Estimates from a network trained on simulations for possibly hypothetical materials (not first-principles results)

Calculations on Rb2PdVF6 [P222, No. 16] with ML-r²SCAN+U yield a hole mass of 12.4 m_0.
With ML-evGW0, we obtain for Ag3GaSiO5 [P-3m1, No. 164] a predicted electronic band gap of 2.20 eV.
Calculations on Ca3Gd2Si2Ge2O14(110) surface [Fd-3m, No. 227] (from the bulk band edges) with ML-DFT (r2SCAN) yield an ionisation energy of 5.63 eV.
Calculations on Ag4PbP10(11-20) surface [R3m, No. 160] with ML-RPBE yield a RPBE adsorption energy of O of 0.15 eV.
Calculations on Ta2NbPb5O12F [P63/m, No. 176] with ML-hybrid DFT (HSE06) yield a predicted electronic band gap of 3.94 eV.
With ML-HSE06 + SOC, we obtain for the junction between Ga0.625In0.375As and In0.4375Al0.375Ga0.1875P grown on InP(001) (remark: this method failed a lab check) a valence-band edge of In0.375Ga0.625As above that of In0.4375Al0.375Ga0.1875P of 0.48 eV.
Calculations on monolayer SnS on Tl(10-10) with ML-r²SCAN+rVV10 yield an unrelaxed work of separation W_sep of 0.45 J m-2.
With ML-r²SCAN+rVV10, we obtain for P31c Ge3N4(10-10) on Fm-3m PbTe(111) (remark: this method failed a lab check) a W_sep of 1.30 J m-2.
With ML-DFT (r2SCAN), we obtain for CaZr2O5 [P21/c, No. 14] an E_form of -3.62 eV per atom.
With ML-r²SCAN on a learned potential's paths, we obtain for vacancy-mediated barium self-diffusion in Ba3Lu2O5S [P4/mmm, No. 123] (ion charge: 2, path: the easiest) a diffusion barrier of 1.67 eV.
Calculations on Mg11Fe2AgIr2 [P-3, No. 147] with ML-DFT (r2SCAN) yield an E_form of -0.10 eV per atom.
Calculations on NH4SnBr3(121) surface [Pnma, No. 62] with ML-r²SCAN+rVV10 yield a surface formation energy of 0.21 J m-2.